# A fitted model's guesses for known or invented materials (not first-principles results)

compound  symmetry  method  ρ [g/cc]
YMgTiSiNi  P3m1  ML-r²SCAN  4.50
Cs₂SrPaSe₄  P2/m  ML-r²SCAN+rVV10  5.38
Cd₄AsNBr₂  P2/m  ML-r²SCAN+rVV10  6.10
Sr2LaBeFe4Ir2  P3m1  ML-r²SCAN  7.19